Machine-learned estimates follow: all values approximate what the named method would give, and none is a calculation or measurement. Some random noise has been added.

The ML-estimated HSE06 data give the pair binding strength (energy by which the neutral pair lies below its separate neutral constituents) for the Na_i defect paired with an interstitial Cu atom at nearest-neighbour distance in zinc-blende BAs as 0.4 eV.
At the ML-estimated HSE06 level, the defect-pair binding energy (all species neutral, positive for attraction) for a single S interstitial and one N atom in an interstitial position side by side in ZnS (F-43m) is 1.63 eV.
The separation energy per unit area (after relaxation, impurity kept on the side that minimizes the energy) obtained with ML-estimated r2SCAN+rVV10 for a layer of Sb(0001) on a substrate of TaN-ended ε-Fe2N-type Ta2N(-12-11) with 6.9e14 atoms/cm² of F sandwiched between them (remark: this method has passed no lab check, and failed one on pairs that react) is 0.64 J/m2.
The short answer is that the ML-estimated r2SCAN dopant segregation energy (positive if the dopant prefers the semiconductor interior to every interface site) for NbCr2 on Si(111) with the Cu_i defect at the interface (remark: an idealized interface) is -2.3 eV.
[ML-estimated r2SCAN] The interface segregation energy (referenced to the dopant inside the semiconductor, negative if the best interface site attracts it) for an interstitial Nb atom in the interfacial region of Zr5Si3/Ge(110) (remark: an idealized interface) is -3.8 eV.
At the ML-estimated r2SCAN level, the dopant segregation energy for the B-on-Ge substitution at the interface of Pd on Ge(001) (remark: an idealized interface) is -0.5 eV.
The interstitial binding energy (relative to the existing neutral cluster and a distant neutral interstitial, positive if bound) obtained with ML-estimated HSE06 for the defect in Ge (Fd-3m) made by adding an interstitial Ru atom to the Se3V complex is 1.7 eV.
